Rough figures, taken from calculations and perturbed at random

4H-SiC in No. 186, defect pair of a substitutional gallium impurity at the silicon site and a substitutional gallium impurity at the silicon site / approximate DFT-HSE06 / transition level above valence band (0/-1) 0.38 eV
beta-Si₃N₄ in No. 176, defect pair of a substitutional carbon impurity at the silicon site and a missing nitrogen atom / approximate DFT-HSE06 (remark: C_Si–v_N can rearrange into a lower defect) / transition level above valence band (0/-1) 3.28 eV
InGaZnO₄ in No. 10, defect pair of a substitutional nitrogen impurity at the oxygen site and a fluorine interstitial, long-range-ordered alloy / approximate DFT-HSE06 (remark: N_O–F_i(0) can rearrange into a lower defect; the host may rearrange around N_O–F_i(0); N_O–F_i can rearrange into a lower defect; F_i can rearrange into a lower defect) / binding energy (positive if they attract) (between neutral defects) 1.41 eV
corundum (Al₂O₃), defect pair of a substitutional carbon impurity at the oxygen site and a substitutional carbon impurity at the oxygen site / approximate DFT-HSE06 (remark: C_O–C_O(-4) may not be converged; a level of C_O–C_O may be missing) / binding energy (positive if they attract) (C_O(-2) + C_O(-2) → C_O–C_O(-4)) -0.52 eV
monoclinic HfO₂ in No. 14, defect pair of a substitutional lanthanum impurity at the hafnium site and a lithium interstitial / approximate DFT-HSE06 / binding energy (positive if they attract) (between neutral defects) 5.49 eV
wurtzite AlN in P63mc, C on N's site next to C on N's site / approximate DFT-HSE06 (remark: C_N–C_N(+4) may not be converged; C_N–C_N(+3) may not be converged) / transition level above valence band (+4/+3) 0.71 eV
α-quartz SiO₂ in No. 154, defect pair of a substitutional arsenic impurity at the silicon site and a fluorine interstitial / approximate DFT-HSE06 / transition level above valence band (+1/0) -0.33 eV
wurtzite GaN, defect pair of a substitutional cadmium impurity at the gallium site and a beryllium interstitial / approximate DFT-HSE06 / binding energy (positive if they attract) (Cd_Ga(-1) + Be_i(+2) → Cd_Ga–Be_i(+1)) 1.28 eV
diamond cubic Si in No. 227, defect pair of a monovacancy and a fluorine interstitial / approximate DFT-HSE06 / transition level above valence band (0/-1) 1.03 eV
BN in No. 216, defect pair of a substitutional oxygen impurity at the nitrogen site and a missing nitrogen atom / approximate DFT-HSE06 (remark: O_N–v_N(-2) can rearrange into a lower defect; O_N–v_N(-2) has rearranged away from the named sites; O_N–v_N can rearrange into a lower defect; at or just beyond a band edge in HSE06) / transition level above valence band (0/-2) 5.85 eV
ZB GaAs, defect pair of a substitutional selenium impurity at the arsenic site and a missing gallium atom / approximate DFT-HSE06 (remark: v_Ga can rearrange into a lower defect) / binding energy (positive if they attract) (Se_As(+1) + v_Ga(-1) → Se_As–v_Ga(0)) 0.74 eV
beta-Ga₂O₃, substitutional zinc impurity at the gallium site / approximate DFT-HSE06 / transition level above valence band (0/-1) 0.91 eV